Surrogate-model predictions

{"compound": "ScAl₃(100) on top of Cs₂PtCl₆(110)", "method": "ML-estimated r2SCAN+rVV10", "remark": "this method failed a lab check: work of separation", "W_sep [J m-2]": 1.07}
{"compound": "ErMg(100) on top of LaSeF(10-10)", "method": "ML-estimated r2SCAN+rVV10", "remark": "this method failed a lab check: work of separation", "W_sep [J m-2]": 1.69}